| Formula | Symmetry | Case | Theory | Result |
|---|---|---|---|---|
| zinc phosphate | C2/c | - | ML-DFT (r2SCAN) | mean electron effective mass 0.48 m_e |
| Ca3Si4Ge2O15 | P-1 | at 300 K | ML-DFT (r2SCAN) | isotopically pure lattice thermal conductivity 4.0 W/(m K) |
| ErAuPb | F-43m | - | ML-DFT (r2SCAN) | bulk modulus 83 GPa |
| K(110) in contact with NaF(001) | - | - | ML-r2SCAN+rVV10 with HSE06 band edges | electron barrier 1.78 eV |